Every entry in this file is a machine-learned estimate of what the listed functional would return, not a calculated or measured result. Some random noise has been added.

We consider a defect pair of Si at the O position and P at the O position in α-quartz germanium dioxide, for which the estimated HSE06 hybrid DFT binding energy E$_{b}$ (neutral defects, energy released on pairing) is about 1.7 eV.
With the estimated HSE06 hybrid DFT functional, the binding energy (positive if they attract) (between neutral defects) for Sb on P's site next to interstitial Na in zinc-blende GaP (F-43m) works out to 0.1 eV.
Turning to Al-site Cd next to As-site C (Cd_Al–C_As) in AlAs, the estimated HSE06 hybrid DFT pairing energy (energy released on pairing) for neutral defects amounts to 0.26 eV.
In the estimated HSE06 hybrid DFT description of the Al_i–Cu_i pair in hexagonal BN, the E_b (positive if bound) for neutral pair from neutral constituents is 2.12 eV.
